Rough figures, taken from calculations and perturbed at random

With approximate hybrid DFT (HSE06), we obtain for the F$_{\mathrm{O}}$-Va$_{\mathrm{Hf}}$ associate in HfO$_2$ (Pca2$_1$) (remark: the host may rearrange around F_O–v_Hf(0); F_O–v_Hf can rearrange into a lower defect) a transition level ε(0/−1) measured from the VBM of 1.78 eV.